Estimates for ideal, clean interfaces

a Pm-3m YPt3 (100)/Pmmn Cu3Al (021) junction was studied in ML-estimated r2SCAN+rVV10, where its interfacial work of separation equals 3.76 J m-2.